# Properties predicted by machine learning for materials that may not exist

- Fe49Mo29Si11B11 glass (at.%): ML-r2SCAN (remark: a learned potential made the glass) material density 7.96 g/cm3
- GeO2–SiO2 glass (75 mol% GeO2, 25 mol% SiO2): ML-r²SCAN+rVV10 (remark: a learned potential made the glass) material density 3.27 g/cm3
- (ZrO2)0.52(HfO2)0.35(La2O3)0.13 glass: ML-r²SCAN+rVV10 (remark: a learned potential made the glass) material density 6.85 g/cm3
- amorphous Ga42In36Se18Zn4 oxide: ML-r²SCAN+rVV10 (remark: a learned potential made the glass) material density 5.71 g/cm3
- amorphous Zn52Al26Co22 oxide: ML-r²SCAN+rVV10 (remark: a learned potential made the glass) material density 4.77 g/cm3
- amorphous Hf36Al33La31 oxide: ML-r²SCAN+rVV10 (remark: a learned potential made the glass) material density 6.61 g/cm3
- Ge28Sb18Te54 glass (at.%): ML-r²SCAN+rVV10 (remark: a learned potential made the glass) material density 5.68 g/cm3
- amorphous Ta72La16Si12 oxide: ML-r²SCAN+rVV10 (remark: a learned potential made the glass) material density 6.86 g/cm3
- (SnO2)0.685(MgO)0.191(Ga2O3)0.084(In2O3)0.039 glass: ML-r²SCAN+rVV10 (remark: a learned potential made the glass) material density 6.05 g/cm3
- amorphous Li55Ge30Sn15 oxide: ML-r²SCAN+rVV10 (remark: a learned potential made the glass) material density 4.13 g/cm3
- amorphous Al45Zn24In23Si8 oxide: ML-r²SCAN+rVV10 (remark: a learned potential made the glass) material density 4.52 g/cm3
- Hf0.7La0.23Si0.07O0.27N1.08 glass: ML-r²SCAN+rVV10 (remark: a learned potential made the glass) material density 8.78 g/cm3
- (La2O3)0.361(ZnO)0.395(SiO2)0.245 glass: ML-r²SCAN+rVV10 (remark: a learned potential made the glass) material density 5.60 g/cm3
- Fe58Ta20Nb12Si10 glass (at.%): ML-r2SCAN (remark: a learned potential made the glass) material density 9.98 g/cm3
- amorphous Fe73B12Ti15: ML-r2SCAN (remark: a learned potential made the glass) material density 6.94 g/cm3
- amorphous Al90Lu10 oxide: ML-r²SCAN+rVV10 (remark: a learned potential made the glass) material density 3.93 g/cm3
- amorphous Zn40In21Sn21Al18 oxide: ML-r²SCAN+rVV10 (remark: a learned potential made the glass) material density 5.77 g/cm3
- amorphous Sn48Ga44Ge8 oxide: ML-r²SCAN+rVV10 (remark: a learned potential made the glass) material density 5.97 g/cm3
- (ZnO)0.684(K2O)0.316 glass: ML-r²SCAN+rVV10 (remark: a learned potential made the glass) material density 4.14 g/cm3
- (Ta2O5)0.725(Lu2O3)0.11(TiO2)0.165 glass: ML-r²SCAN+rVV10 (remark: a learned potential made the glass) material density 7.51 g/cm3
- amorphous Y64La28Cr8: ML-r2SCAN (remark: a learned potential made the glass) material density 5.13 g/cm3
- amorphous Co95Ba5 oxide: ML-r²SCAN+rVV10 (remark: a learned potential made the glass) material density 5.62 g/cm3
- (SiO2)0.74(CaO)0.26 glass: ML-r²SCAN+rVV10 (remark: a learned potential made the glass) material density 2.52 g/cm3
- (ZnO)0.55(SnO2)0.281(In2O3)0.088(Ga2O3)0.082 glass: ML-r²SCAN+rVV10 (remark: a learned potential made the glass) material density 6.10 g/cm3
- ZnO–In2O3 glass (78 mol% ZnO, 22 mol% In2O3): ML-r²SCAN+rVV10 (remark: a learned potential made the glass) material density 6.15 g/cm3
- Fe61Ga7Si7B25 glass (at.%): ML-r2SCAN (remark: a learned potential made the glass) material density 6.99 g/cm3
- (B2O3)0.673(K2O)0.145(SiO2)0.182 glass: ML-r²SCAN+rVV10 (remark: a learned potential made the glass) material density 2.08 g/cm3
- Mg10Te69Se21 glass (at.%): ML-r²SCAN+rVV10 (remark: a learned potential made the glass) material density 5.32 g/cm3
- Ti0.69Mg0.31O0.88N0.54 glass: ML-r²SCAN+rVV10 (remark: a learned potential made the glass) material density 3.82 g/cm3
- As25Sb36Se39 glass (at.%): ML-r²SCAN+rVV10 (remark: a learned potential made the glass) material density 5.27 g/cm3
- (SnO2)0.87(Ta2O5)0.124(In2O3)0.006 glass: ML-r²SCAN+rVV10 (remark: a learned potential made the glass) material density 6.90 g/cm3
- Ti0.4Zn0.33Y0.27O1.14N0.27 glass: ML-r²SCAN+rVV10 (remark: a learned potential made the glass) material density 4.86 g/cm3